Estimates, from a fitted model

For each compound: ML-estimated C_13 [GPa]; ML-estimated atomic volume [Å³ per atom]; ML-estimated Debye temperature [kelvin]; ML-estimated heat of formation [eV/at.]; ML-estimated H_V [GPa]
Mo0.7W0.3O2: 182, 10.97, 520, -2.1, 12
InP0.9Sb0.1S4: 22.4, 24.3, 225, -0.51, 2.2
AsRu2: 184, 14.13, 330, -0.17, 6.9
NdCoPd: 82, 18.10, 203, -0.48, 4.4
I5Si3: 7.1, 37.5, 126, -0.33, 1.1
LuVS4: 32.1, 21.6, 249, -1.4, 3.1
CdMg(TiO3)2: 99, 11.00, 539, -2.9, 8
Cr5Pd3: 102, 13.82, 362, -0.05, 4.5
CrH3: 29.7, 6.75, 653, 0.09, 5.5
Mg2HgTe4Se3: 20.8, 27.8, 195, -0.52, 1.6
SrH2O2: 10.4, 11.96, 337, -2.0, 2.5
HgAs: 28.7, 24.3, 148, 0.02, 1.4
LaCr2Ge2C: 57, 15.57, 394, -0.42, 5.9
Ta2CuS6: 29.1, 19.56, 252, -0.9, 2.8
GdO3: 75, 12.38, 358, -2.5, 4.7